# Neural-network predictions (not simulated directly)

I4/mmm Pr2O2Te(101)/Pa-3 MgTe2(110); ML-r²SCAN+rVV10; shortest interfacial contact distance: 2.16 Å
Ba16O15S in Im-3m, (211) surface; ML-r2SCAN; occupied surface-state energy referenced to the valence band top: 0.203 eV